CsIn5S8 [C2/m, No. 12], (010) facet | ML-r2SCAN | VBM depth below vacuum 5.9 eV
Ca2ZnSi2O7 [P-421m], (101) surface | ML-r2SCAN | VBM depth below vacuum 6.0 eV
NaS6Ta [Cc, No. 9], (010) facet | ML-r2SCAN | VBM depth below vacuum 5.3 eV
BiO3RbSr [P2_13, No. 198], (100) facet | ML-r2SCAN | VBM depth below vacuum 4.1 eV
Ag7I45LaTa7 [P-3m1, No. 164], (0001) facet | ML-r2SCAN+rVV10 | VBM depth below vacuum 6.1 eV
GeSr2Te4 [P2_1/m, No. 11], (100) facet | ML-r2SCAN+rVV10 | VBM depth below vacuum 4.7 eV
sulphur trioxide [P2_12_12_1, No. 19], (011) facet | ML-r2SCAN | VBM depth below vacuum 9.9 eV
Al6F32InNa8Tc [P-1, No. 2], (001) facet | ML-r2SCAN | VBM depth below vacuum 4.7 eV
BeO8Si3Zn [P-1, No. 2], (100) facet | ML-r2SCAN | VBM depth below vacuum 7.7 eV
Au3Ca6N12Nb2Ta [P6_3mc, No. 186], (10-12) facet | ML-r2SCAN | VBM depth below vacuum 3.6 eV
Dy2ScGaO6 [P21/c], (21-1) surface | ML-r2SCAN+U (remark: 4f levels left out) | VBM depth below vacuum 6.5 eV
Cd2LiS4Sc [Pmn2_1, No. 31], (110) facet | ML-r2SCAN+rVV10 | VBM depth below vacuum 6.6 eV
HfOTe [P2_1/m, No. 11], (30-1) facet | ML-r2SCAN+rVV10 | VBM depth below vacuum 5.1 eV
MgNi3S4 [R-3m, No. 166], (10-11) facet | ML-r2SCAN | VBM depth below vacuum 5.3 eV
MnO10SrTi4 [Amm2, No. 38], (100) facet | ML-r2SCAN | VBM depth below vacuum 4.0 eV
Al2O5Si [C2/c, No. 15], (100) facet | ML-r2SCAN | VBM depth below vacuum 7.2 eV
Ga2Ni2O5 [C2/m, No. 12], (11-1) facet | ML-r2SCAN | VBM depth below vacuum 5.6 eV
CoO4Te [P2_1/c, No. 14], (11-1) facet | ML-r2SCAN+U+rVV10 | VBM depth below vacuum 7.0 eV
yttria [C2/m, No. 12], (10-1) facet | ML-r2SCAN | VBM depth below vacuum 5.9 eV
AuK3Te [Cmcm, No. 63], (110) facet | ML-r2SCAN | VBM depth below vacuum 3.6 eV
CdSc4Hf(AsS4)6 [Cm], (111) surface | ML-r2SCAN | VBM depth below vacuum 6.1 eV
C2KNdO6 [Pmn2_1, No. 31], (010) facet | ML-r2SCAN+U+rVV10 (remark: 4f levels left out) | VBM depth below vacuum 6.0 eV
Mg5Te4O [P3m1], (11-20) surface | ML-r2SCAN+rVV10 | VBM depth below vacuum 5.6 eV
FNbO3Sn [P2_1/c, No. 14], (100) facet | ML-r2SCAN+rVV10 | VBM depth below vacuum 6.3 eV